{"formula": "TaAlON glass (24.2 at.% Ta, 8.1 at.% Al, 57.5 at.% O and 10.2 at.% N)", "xc": "ML-r2SCAN+rVV10", "remark": "a learned potential made the glass", "Young's modulus [GPa]": 115}